Estimated by a model fitted to DFT

ML-estimated HSE06 gives the Li_Ga-N_i pair in wurtzite GaN a binding energy (positive if they attract) (Fermi level at the valence band's top) of 3.63 eV.
ML-r2SCAN gives Ta hopping via vacancies in TiN (Fm-3m) (rock-salt, on N's site, paired with a vacancy of N) a migration barrier of 3.95 eV.
ML-HSE06 gives B at a site normally held by Zr next to a single N atom replacing O in HfZrO4 (Pc) (an ordered alloy) a binding energy in the neutral charge state of 2.15 eV.
ML-estimated HSE06 predicts that the +1 state of mobile interstitial Sn in germanium has a rate-limiting migration barrier of 1.08 eV.
ML-HSE06 predicts that substitutional Lu on the Zn site as a nearest neighbour of the Ta_Zn substitutional defect in B4 ZnO has a stabilization energy of the pair in Lu_Zn(+1) + Ta_Zn(+3) → Lu_Zn–Ta_Zn(+4) of -1.27 eV.
surrogate HSE06 predicts that Ca on Ga's site next to Si on Ga's site in β-Ga2O3 has a binding energy (positive if they attract) (Ca_Ga(0) + Si_Ga(+1) → Ca_Ga–Si_Ga(+1)) of 0.33 eV.
surrogate HSE06 predicts that a vacancy on the Ce site next to a Be_i interstitial in ceria (CeO2) (Fm-3m) has a defect-pair binding energy for v_Ce(-2) + Be_i(+2) → v_Ce–Be_i(0) of 2.5 eV.
estimated HSE06 gives Be in place of one Al atom paired with Cl at a N site in wurtzite AlN a binding energy (positive if they attract) (Fermi level at the conduction band's bottom) of 1.17 eV.
estimated HSE06 predicts that substitutional nickel on the silicon sublattice next to a V_C vacancy in 4H-SiC (remark: shallow levels aren't counted) has a ε(0/-1) referenced to the valence band edge of 2.19 eV.
ML-predicted HSE06 gives a Na atom occupying a Hf site paired with a S atom occupying an O site in monoclinic HfO2 (remark: shallow levels aren't counted) a +1/-1 charge-state transition energy above the VBM of 2.42 eV.
ML-HSE06 predicts that the Pd_Si-Cr_i complex in silicon has a binding energy (positive if they attract) (Fermi level at the valence band's top) of 0.45 eV.
estimated HSE06 predicts that phosphorus on the selenium site paired with phosphorus on the selenium site in bulk 2H-WSe2 has a binding energy of the complex formed via P_Se(-1) + P_Se(0) → P_Se–P_Se(-1) of 0.13 eV.
ML-predicted HSE06 predicts that one Cu atom in an interstitial position in the first coordination shell of an interstitial O atom in monoclinic ZrO2 has a binding energy (positive if they attract) (between neutral defects) of 3.41 eV.
surrogate HSE06 gives interstitial vanadium diffusion in rutile O2Sn (net charge +5) a migration barrier of 0.72 eV.
ML-r2SCAN gives migration of interstitial Cu in GeO2 (P3121) (α-quartz, charge 0) a diffusion barrier of 0.25 eV.
surrogate HSE06 predicts that Y in place of one Si atom beside a Fe_Si substitution in β-Si3N4 (P63/m) has a binding energy (positive if they attract) (Fe_Si(0) + Y_Si(0) → Fe_Si–Y_Si(0)) of 0.72 eV.
ML-predicted HSE06 predicts that Be at an Al site paired with a H interstitial in alpha-Al2O3 (R-3c) (remark: shallow levels aren't counted) has a transition level above valence band (+1/0) of 0.63 eV.
ML-HSE06 predicts that Te occupying one Cd site and Cd substituting for Te side by side in zinc-blende CdTe has a binding energy (Fermi level at mid-gap) of 0.83 eV.
ML-estimated r2SCAN gives the +4 state of the Ru interstitial in Y3Al5O12 (garnet) a migration barrier of 1.48 eV.
ML-estimated HSE06 predicts that the Ga_As substitutional defect with Ti on the Ga sublattice as its nearest neighbour in zinc-blende GaAs has a binding energy of the neutral pair of 1.05 eV.
ML-estimated HSE06 predicts that Si occupying one Zn site directly beside a single Ag atom replacing Zn in cubic ZnS (remark: shallow levels aren't counted) has a transition level below conduction band (+1/-1) of 0.57 eV.
ML-HSE06 gives Nb on the B sublattice and the O_i defect on neighbouring sites in zinc-blende BAs a binding energy of the complex formed via Nb_B(0) + O_i(0) → Nb_B–O_i(0) of 0.56 eV.
ML-r2SCAN predicts that C migration by the interstitial mechanism in AlAs (F-43m) (zinc-blende, charge -1) has a migration barrier of 1.03 eV.
estimated r2SCAN predicts that Ti(i) carrying total charge 0 in HfSiO4 (zircon-type) has a diffusion barrier of 0.79 eV.